Estimates, from a fitted model

Columns: ML-estimated band gap energy [electron volts]; ML-estimated volume per atom [Å³]
KFeGeSe4 | 1.43 27.7
CsV3O8 | 2.11 15.13
CrCd0.85Sr0.15O4 | 2.33 14.68
F2 | 6.13 15.15
In4GaSbS9 | 2.15 23.6
Ba4CrHf3Li2O14 | 2.71 14.06
KCsCrO4 | 2.87 19.13
H2SeBr6 | 2.51 26.9